Machine-learning estimates, not calculations

We ran surrogate HSE06 on carbon on a lattice site complexed with vanadium at an interstitial site in Ge and found that its binding energy for C$_\text{Ge}^{×}$ + vanadium$_\text{i}^{×}$ -> (C$_\text{Ge}$–vanadium$_\text{i}$)$^{×}$ (energy released on pairing) is 0.43 eV.
We ran estimated HSE06 on As substituting for Zn in the first coordination shell of F on the O sublattice in InGaZnO4 in P2/m (an ordered alloy) and found that its energy released by the reaction As_Zn(+1) + F_O(+1) + 2 e⁻ → As_Zn–F_O(0) is -0.11 eV.
We ran ML-estimated HSE06 on one Fe atom in place of a host Hf atom and the Sc-on-Hf substitution on neighbouring sites in HfO2 in Pca21 and found that its binding energy associated with Fe_Hf(0) + Sc_Hf(-1) → Fe_Hf–Sc_Hf(-1) is 0.11 eV.
We ran ML-estimated HSE06 on the 1NN complex of the Cl_i defect with the Be interstitial in 4H-SiC in P63mc and found that its binding energy of the complex formed via Be_i(0) + Cl_i(-1) → Be_i–Cl_i(-1) is 0.89 eV.
When the Be_Zn-I_S pair in zinc-blende ZnS is calculated with ML-predicted HSE06, the association energy for Be_Zn(0) + I_S(+1) → Be_Zn–I_S(+1) is 0.45 eV.
When Re on Zr's site next to Sn on Zr's site in monoclinic ZrO2 is calculated with ML-HSE06, the pair binding energy (Re_Zr(+2) + Sn_Zr(0) → Re_Zr–Sn_Zr(+2)) is 0.19 eV.
We ran ML-HSE06 on the S-on-O substitution and a single Li atom replacing Al side by side in α-Al2O3 and found that its binding energy (positive if they attract) (Li_Al(-2) + S_O(+2) → Li_Al–S_O(0)) is 2.82 eV.
When Nb occupying one Ge site and an extra H atom between lattice sites side by side in quartz-type GeO2 is calculated with surrogate HSE06, the binding energy (positive if they attract) (Fermi level at mid-gap) is -0.56 eV.